ML estimates for possibly hypothetical materials (not calculations).

When amorphous Sb70Ga30 oxide is calculated with ML-r²SCAN+rVV10 (remark: a learned potential made the glass), the formation energy per atom is -1.60 eV/atom.
We ran ML-r²SCAN+D3 on Ga–Si–S glass (27 at.% Ga, 14 at.% Si and 59 at.% S) (remark: a learned potential made the glass) and found that its formation energy per atom is -0.65 eV/atom.
We ran ML-HSE on Ti2Nb2V3Bi9O33 (C2/c) and found that its electronic dielectric constant is 5.73.
When CH glass (atomic ratio C:H = 88:12, ρ = 2.505 g/cm³) is calculated with ML-r²SCAN+rVV10 (remark: a learned potential made the glass), the formation energy per atom is 0.51 eV/atom.
We ran ML-HSE on Zr on O's site in Bi2Al4O9 (Pbam) (remark: further charges may be stable) and found that its acceptor ionization energy (0/-) is 3.46 eV.
When P4/mmm MnGa(110) on F-43m VFeSb(110) is calculated with ML-r²SCAN+rVV10 (remark: this method failed a lab check), the work of separation is 2.92 J m-2.
When rhombohedral perovskite-type LaAlO3(10−14) covered by Sn(100) is calculated with ML-r²SCAN+rVV10 with HSE06 band edges, the n-type Schottky barrier is 1.38 eV.
When a neutral Hf vacancy in HfC (Fm-3m) (Hf-rich) is calculated with ML-r²SCAN, the ΔE_f is 9.33 eV.
We ran ML-r²SCAN+U on Ti3Mn3SbP2O15 (C2/c) and found that its formation enthalpy is -2.63 eV/atom.
We ran ML-r²SCAN on the (332) surface of In3GaO6 (Ia-3) and found that its surface energy σ is 1.16 J m-2.
When Ru2Si on a β-Ga2O3(001) substrate is calculated with ML-r²SCAN with HSE06 band edges (remark: this method failed a lab check), the n-type Schottky barrier is 0.60 eV.
We ran ML-r²SCAN and HSE06 on ZrPO4 (Cm) and found that its electronic dielectric constant is 3.31.